These calculated values have been blurred a little, so none is exact

Formula & Symmetry & Case & Method & Remark & Result \\
\hline
4H-SiC & - & As_Si-Va_Si associate & approximate DFT-HSE06 & As_Si–v_Si can rearrange into a lower defect & transition level above valence band (-2/-3) 2.68 eV \\
monoclinic ZrO2 & P21/c, No. 14 & Al_Zr-H_i associate & approximate DFT-HSE06 & - & transition level above valence band (0/-2) 4.65 eV \\
baddeleyite-type HfO2 & - & Mg_Hf-Cu_i associate & approximate DFT-HSE06 & - & transition level above valence band (+1/0) 1.14 eV \\
ordered Hf0.5Zr0.5O2 & Pc, No. 7 & F_O-N_O associate, atomically ordered alloy & approximate DFT-HSE06 & - & transition level above valence band (+4/+2) 1.5 eV \\
hexagonal La2O3 & P-3m1, No. 164 & Si_La-Si_La associate & approximate DFT-HSE06 & the host may rearrange around Si_La–Si_La(-2) & transition level above valence band (0/-2) 5.04 eV \\
MgO & - & Al_Mg-Va_O associate & approximate DFT-HSE06 & - & transition level above valence band (+3/+2) 2.47 eV \\
sapphire (Al2O3) & - & Hf_Al-Zn_Al associate & approximate DFT-HSE06 & - & transition level above valence band (0/-1) 7.65 eV \\
Si & - & Sn_Si-Ni_i associate & approximate DFT-HSE06 & Sn_Si–Ni_i(0) is lower with its parts further apart & transition level above valence band (+1/0) 0.84 eV \\